Estimates, from a fitted model

For each compound: ML-estimated hardness [GPa]; ML-estimated atomic volume [Å^3]
Hf$_{1.95}$Ta$_{0.05}$Ge: 9.0, 19.20
GeAu3: 2.17, 17.03
Ni$_{0.2}$Au$_{0.8}$: 1.93, 15.68
RuSi$_{2}$: 12.4, 13.81
Co$_{0.96}$Fe$_{0.015}$Ni$_{0.029}$Sb$_{0.75}$As$_{0.25}$S$_{0.996}$: 9.4, 16.48
SmMn: 1.81, 23.4
MgHO$_{2}$: 4.82, 8.57
Ca$_{0.9124}$Ba$_{0.0186}$Mg$_{2.061}$Si$_{0.008}$: 2.09, 28.7
Ti3P4: 8.6, 15.92
K$_{4}$TiO$_{4}$: 1.96, 19.16
YVTe$_{4}$: 1.82, 28.6
Gd$_{4}$Cu$_{4}$NiP$_{6}$Pd$_{6}$: 4.77, 15.80
Mg$_{2}$N$_{3}$: 5.7, 11.42
P$_{2.9285}$Cu$_{0.3074}$Ni$_{1.7421}$Pd$_{0.022}$: 9.6, 13.76
Sr$_{2}$Ca$_{4}$Sn$_{3}$: 1.81, 34.1
Sn$_{2}$Ru$_{3}$: 5.5, 16.65
Ce$_{0.82}$Nb$_{0.1}$In$_{0.0864}$Al$_{0.9936}$ [P4/mmm]: 3.80, 24.2
Y$_{3}$Al$_{0.85}$Tl$_{0.15}$C$_{3}$: 5.7, 17.51
TmAlC: 6.8, 15.47
GaMoB: 8.7, 11.91
Hf$_{0.8}$Sc$_{0.2}$H$_{1.88}$: 6.1, 8.85
Ti0.8Zr0.2B2: 25.5, 8.90
Sr$_{0.19}$La$_{0.81}$B$_{6}$: 26.8, 10.34
TaN0.9021C0.0279: 28.4, 10.78
InRuCu2: 3.24, 14.13
ZnLa2O4: 6.1, 15.03
TiB$_{3}$: 30.5, 8.36
NdZnSi$_{2}$: 5.4, 19.06